crystal; space group; system; theory; remark; result
SbTeS glass (atomic ratio Sb:Te:S = 5:6:89); -; -; ML-r2SCAN meta-GGA; a learned potential made the glass; zero-frequency dielectric constant 6.83
BaMg3Ag2; P6/mmm; -; ML-r2SCAN meta-GGA; -; incompressibility 38.7 GPa
Zn27.5Hf7.8In6.5Sn1.7O56.4 glass; -; -; ML-r2SCAN+rVV10; a learned potential made the glass; density ρ 6.77 g/cc
Mo with Cd in solid solution (600 K); -; -; ML-r2SCAN meta-GGA; -; GB segregation free energy -1.01 eV
trigonal Cu2PuLi9Se7; P3, no. 143; -; ML-HSE06 hybrid DFT; -; predicted electronic band gap 1.84 eV
hexagonal Ru2YBa3O9(0001) surface; P6_3/mmc, no. 194; from the bulk band edges; ML-r2SCAN meta-GGA; -; valence band maximum below the vacuum level 2.07 eV
TlCu2Se2; I4/mmm; (105) surface; ML-r2SCAN+rVV10; -; WF 4.70 eV
cubic CaTe (100)/cubic TiC (100); -; -; ML-r2SCAN+rVV10; this method failed a lab check; ideal work of separation (W_sep) 0.59 J/m2
orthorhombic MgIn3B2; Pnma, no. 62; -; ML-r2SCAN meta-GGA; -; ΔHf 0.04 eV atom⁻¹
triclinic Li2Ba2F7; P-1, no. 2; -; ML-HSE06 hybrid DFT; -; predicted electronic band gap 2.54 eV
triclinic CsGe2I6; P-1, no. 2; -; ML-HSE06 hybrid DFT; -; predicted electronic band gap 1.90 eV
tetragonal Sc3Hf3Si2B12; I-4m2, no. 119; -; ML-r2SCAN meta-GGA; -; room-temperature resistivity 12.9 micro-ohm cm